Surrogate-model predictions

Formula, Space group, Case, Theory, Remark, Result
polar orthorhombic hafnia, Pca2₁, Ni_Hf-Cu_Hf complex, ML-HSE, -, binding energy E_b (energy cost of separating the pair) for (Cu_Hf–Ni_Hf)′′ formed from Cu_Hf′ + Ni_Hf′ 0.84 eV
2H-tungsten disulfide, -, Sr_W-Hf_W complex, ML-estimated HSE, -, binding energy E_b (energy cost of separating the pair) for (Hf_W–Sr_W)′ formed from Hf_W′ + Sr_W× 0.91 eV
monoclinic zirconium dioxide, -, Liᵢ-As_O complex, ML-estimated HSE, -, binding energy E_b (energy cost of separating the pair) for (As_O–Liᵢ)′′ formed from As_O′ + Liᵢ′ 0.33 eV
HZO, Pc, "Ti_Hf-Sr_Hf complex, ordered alloy", ML-predicted HSE, -, binding energy E_b (energy cost of separating the pair) for (Sr_Hf–Ti_Hf)× formed from Sr_Hf× + Ti_Hf× 0.69 eV
hexagonal lanthana, -, Mnᵢ-Li_La complex, ML-predicted HSE, shallow levels aren't counted, E(0/1+) - E_VBM 2.68 eV
rhombohedral LAO, -, Zr_Al-Ta_La complex, ML-estimated HSE, -, binding energy E_b (energy cost of separating the pair) for (Ta_La–Zr_Al)• formed from Ta_La× + Zr_Al• 0.39 eV
β-gallium(III) oxide, -, "diffusion of interstitial Ta, charge state +2", surrogate r²SCAN, -, migration barrier 1.11 eV
diamond-cubic germanium, -, Sb_Ge-Cr_Ge complex, ML-estimated HSE, -, binding energy E_b (energy cost of separating the pair) for neutral pair from neutral constituents 0.2 eV
alpha-quartz silica, -, Zr_Si-Ca_Si complex, ML-estimated HSE, shallow levels aren't counted, E(2-/1-) - E_VBM 3.52 eV
wurtzite gallium nitride, -, Sc_Ga-P_Ga complex, estimated HSE, -, binding energy E_b (energy cost of separating the pair) for Fermi energy at mid-gap 0.19 eV
β-silicon nitride, P6₃/m, Nb_Si-Ge_Si complex, estimated HSE, shallow levels aren't counted, E(2-/1-) - E_VBM 4.57 eV
disilicon dinitride oxide, Cmc2₁, La_Si-Ga_Si complex, ML-predicted HSE, -, binding energy E_b (energy cost of separating the pair) for (Ga_Si–La_Si)′′ formed from Ga_Si′ + La_Si′ -0.75 eV
B1 magnesium oxide, -, Se_O-Ga_Mg complex, ML-predicted HSE, shallow levels aren't counted, E(2+/3+) - E_VBM 0.31 eV
IGZO, P2/m, "interstitial vanadium paired with a S substitutional on O, ordered alloy", ML-predicted HSE, -, binding energy E_b (energy cost of separating the pair) for (S_O–vanadiumᵢ)× formed from S_O× + vanadiumᵢ× 0.27 eV
Ag, Fm-3m, "Lu migration by the vacancy mechanism, fcc, on Ag's site, paired with a vacancy of Ag", estimated r²SCAN, -, migration barrier 0.8 eV
bixbyite scandia, -, Coᵢ-Mg_Sc complex, estimated HSE, -, binding energy E_b (energy cost of separating the pair) for neutral pair from neutral constituents 4.63 eV
C, Fd-3m, Na on C's site next to interstitial H, estimated HSE, -, binding energy E_b (energy cost of separating the pair) for Fermi energy at the conduction band edge 0.92 eV
wurtzite beryllium oxide, -, "C–vacancy pair moving on the O sublattice, charge state 0", ML-predicted r²SCAN, -, migration barrier 3.3 eV
tetragonal germania, -, Liᵢ-Sb_Ge complex, estimated HSE, -, binding energy E_b (energy cost of separating the pair) for (Sb_Ge–Liᵢ)•• formed from Sb_Ge• + Liᵢ• -0.36 eV
θ-Al2O3, C2/m, Li on Al's site next to Si on Al's site, ML-predicted HSE, -, binding energy E_b (energy cost of separating the pair) for neutral pair from neutral constituents 5.81 eV
hafnon (hafnium silicate), -, Sr_Si-Hf_Si complex, surrogate HSE, -, binding energy E_b (energy cost of separating the pair) for (Hf_Si–Sr_Si)••• formed from Hf_Si• + Sr_Si•• 0.26 eV
diamond cubic silicon, Fd3̄m, Fᵢ-Ag_Si complex, ML-estimated HSE, shallow levels aren't counted, E(1-/0) - E_VBM 0.84 eV
zinc-blende SiGe, -, "Pt_Si-N_Si complex, ordered alloy", ML-HSE, -, binding energy E_b (energy cost of separating the pair) for (N_Si–Pt_Si)× formed from N_Si× + Pt_Si× 0.55 eV
wurtzite AlN, P63mc, K on Al's site next to Re on Al's site, ML-estimated HSE, -, binding energy E_b (energy cost of separating the pair) for (K_Al–Re_Al)′′′ formed from K_Al′′ + Re_Al′ -0.64 eV
wurtzite zinc oxide, -, Cuᵢ-Ta_Zn complex, ML-predicted HSE, -, binding energy E_b (energy cost of separating the pair) for Fermi energy at the conduction band edge -0.18 eV
CuAu-I ordered InGaAs₂, -, "Hᵢ-Cd_Ga complex, ordered alloy", ML-predicted HSE, -, binding energy E_b (energy cost of separating the pair) for (Cd_Ga–Hᵢ)× formed from Cd_Ga′ + Hᵢ• 0.61 eV
zinc-blende ZnS, F-43m, C on S's site next to Ca on Zn's site, estimated HSE, shallow levels aren't counted, E_CBM - E(0/2+) 2.94 eV
rutile tin dioxide, P4₂/mnm, Sb_Sn-Be_Sn complex, ML-HSE, shallow levels aren't counted, E(0/1+) - E_VBM 0.73 eV
WC-type tantalum nitride, -, Ti–vacancy pair moving on the N sublattice, ML-predicted r²SCAN, -, migration barrier 4.63 eV
zinc-blende ZnTe, -, Ga_Zn-Cl_Te complex, ML-HSE, shallow levels aren't counted, E(0/2+) - E_VBM 1.27 eV
4H-silicon carbide, -, "N–vacancy pair moving on the Si sublattice, charge state -1", ML-predicted HSE, -, migration barrier 6.77 eV
zinc-blende gallium arsenide, F4̄3m, Te_As-Si_Ga complex, ML-estimated HSE, -, binding energy E_b (energy cost of separating the pair) for neutral pair from neutral constituents -0.25 eV